Calculated results with some random noise added

A $\mathrm{N_{O}}$-$\mathrm{N_{O}}$ pair in baddeleyite-type hafnium dioxide was studied in approximate HSE06 hybrid DFT, where its binding energy E$_b$ (Fermi energy at the conduction band edge, energy cost of separating the pair) equals -0.53 eV.
Hf on Al's site next to Zr on Al's site in wurtzite AlN [P63mc] was studied in approximate HSE06 hybrid DFT, where its binding energy E$_b$ ($\mathrm{Hf_{Al}}^{×}$ + $\mathrm{Zr_{Al}}$′ ⇌ ($\mathrm{Hf_{Al}}$–$\mathrm{Zr_{Al}}$)′, energy cost of separating the pair) equals 1.2 eV.